compound & symmetry & case & method & remark & result \\
\hline
amorphous AsSeS (atomic ratio As:Se:S = 45:47:8) & - & - & ML-r2SCAN+D3 & a learned potential made the glass & estimated gap without tail states 1.70 eV \\
AgO$_{8}$P$_{2}$W & C2/m, no. 12 & - & ML-r2SCAN+U & without LO-TO splitting & top zone-centre optical mode 1251 cm^-1 \\
C & P6$_{3}$/mmc, no. 194 & Rh in dilute solid solution & ML-r2SCAN+rVV10 & - & solution energy relative to the elemental solute 5.53 eV \\
β-Al0.75In0.25GaO3/β-Al0.5In0.5GaO3 on β-Ga2O3(001) & - & - & an ML model of a dielectric-dependent hybrid with spin–orbit coupling & this method failed a lab check & conduction band offset ΔE$_{c}$ (positive if lower in the first layer) -0.47 eV \\
Cl$_{11}$Co$_{3}$CuRb$_{3}$ & I422, no. 97 & - & ML-r2SCAN+U+rVV10 & - & estimated VBM–CBM gap 0.89 eV \\
Cu$_{8}$Mg$_{3}$Y & I4, no. 79 & - & ML-r2SCAN & - & ΔE$_{f}$ -0.12 eV per atom \\
Ir$_{3}$OTa$_{5}$(10-10) & P6$_{3}$/mcm, no. 193 & - & ML-r2SCAN & - & electron work function 4.64 eV \\
VIr/AlGaN$_{2}$ (0001) interface & - & - & ML-r2SCAN & - & energy per unit interface area 1.09 J/m² \\
Ti2Ni3In & Fmmm & - & ML-r2SCAN & - & ΔE$_{f}$ -0.32 eV per atom \\
amorphous Ge13Se78Sc9 & - & - & ML-r2SCAN & a learned potential made the glass & ε(0) 9.4 \\
BaMnMoO$_{6}$ & P312, no. 149 & - & ML-r2SCAN+U & - & effective hole mass 3.3 mₑ \\
amorphous Er$_{0.7}$Ga$_{0.3}$O$_{1.5}$/GaN interface & - & - & ML-r2SCAN with hybrid band edges & a learned potential made the glass; this method failed a lab check; 4f levels left out & conduction-edge offset (insulator relative to the semiconductor) 1.13 eV \\
Sr2GeO4 & Pnma & Cl on O's site, in the growth that favours it most & ML-r2SCAN with HSE06 band edges & further charges may be stable & E$_{form}$ (E$_{F}$ at midgap) 1.07 eV \\
PS & Pbcn, no. 60 & neutral vacancy on the phosphorus sublattice (V$_{P}$), P-rich limit & ML-r2SCAN+rVV10 & - & formation enthalpy 1.12 eV \\
RbKBa4SbAsO2 & Pmma & K and Rb on each other's sites, charge: 0 & ML-r2SCAN & - & energy cost of swapping two nearby atoms 0.09 eV \\
MgZrNi10 & Pmmm & Ni migration by the vacancy mechanism, path: the easiest & ML-r2SCAN on a learned potential's paths & - & migration energy 1.08 eV \\